Note: every value here is a machine-learned estimate of the named method's result; none was calculated or measured. Some random noise has been added.

The value we adopt for the estimated r2SCAN segregation energy of a single Nb interstitial at the ZrGe (FeB type)/SiGe(001) interface (remark: an idealized interface) is -3.1 eV.
The segregation energy per atom (most stable interface position minus a position inside the semiconductor) obtained with estimated r2SCAN for an interstitial C atom at the Eu (bcc)/Si(001) interface (remark: an idealized interface) is -5.05 eV.
System: the Zn_i defect at the interface of Si(110) with an overlayer of Ag (remark: an idealized interface); functional: estimated r2SCAN; best-site segregation energy: -2.38 eV.
[estimated r2SCAN] The interfacial segregation energy for the Ti interstitial at the interface between Gd5Si3 and Si(111) (remark: an idealized interface) is -2.6 eV.
The short answer is that the estimated r2SCAN segregation energy (minimum dopant energy over interface sites minus its energy within the semiconductor) for Au at an interstitial site at the junction of BaSi and Si(001) (remark: an idealized interface) is -2.73 eV.
The dopant segregation energy (positive if the dopant prefers the semiconductor interior to every interface site) that estimated r2SCAN assigns to an interface between ScNi2Ga (relaxed from COD 1523490) and Ge(001) containing one S atom in place of a host Ge atom (remark: an idealized interface) is -3.0 eV.
The estimated r2SCAN prediction for the segregation energy per dopant atom of a single Zn interstitial at the interface between Hf2Si (CuAl2 type) and SiGe(001) (remark: an idealized interface) is -2.8 eV.
Estimated r2SCAN predicts the interface segregation energy (referenced to the dopant inside the semiconductor, negative if the best interface site attracts it) for Se on the Si sublattice at the LaTe/SiGe(001) interface (remark: an idealized interface) to be -1.4 eV.
For the interfacial dopant segregation energy of the Ga-on-Ge substitution at the interface between TaPd3 and Ge(001) (remark: an idealized interface), estimated r2SCAN yields -1.0 eV.
Density functional theory with estimated r2SCAN puts the segregation energy (negative when the best interface site is more stable than a site inside the semiconductor) for the Pt interstitial located at the Ge(110)/MoSi2 boundary (remark: an idealized interface) at -1.8 eV.
